Predictions of a model fitted to DFT for materials that may not exist (not calculations).

| Crystal | Symmetry | Method | Incompressibility K [GPa] |
|---|---|---|---|
| Mg₈NiHf₂ | No. 12 | ML-r2SCAN meta-GGA | 53 |
| Sn₃Se₂(SeH)Cl | No. 26 | ML-r²SCAN+rVV10 | 24 |
| NiY₂S₄ | No. 12 | ML-r2SCAN meta-GGA | 69 |
| Hf₉Ti₉Nb₆Si₃Ge₈ | No. 123 | ML-r2SCAN meta-GGA | 150 |
| Sc₂MnGe₂ | No. 127 | ML-r2SCAN meta-GGA | 91 |
| Zr₂GaZn | No. 11 | ML-r2SCAN meta-GGA | 115 |
| Y₁₅HfO₂₄ | No. 5 | ML-r2SCAN meta-GGA | 152 |
| Na₄La₂CeYN₆ | No. 10 | ML-r2SCAN meta-GGA | 71 |
| La₂Al₃Re₂AgW₂ | No. 160 | ML-r2SCAN meta-GGA | 118 |
| ZrPdB | No. 62 | ML-r2SCAN meta-GGA | 191 |
| Cu₃Pt₅ | No. 123 | ML-r2SCAN meta-GGA | 231 |
| ZrNIr₂ | No. 63 | ML-r2SCAN meta-GGA | 287 |
| Na₆Bi₂C | No. 35 | ML-r2SCAN meta-GGA | 18 |
| AuInSn | F-43m | ML-r2SCAN meta-GGA | 74 |
| Hf₃SnO₈ | No. 1 | ML-r2SCAN meta-GGA | 207 |
| La₂NiRuZn | No. 44 | ML-r2SCAN meta-GGA | 80 |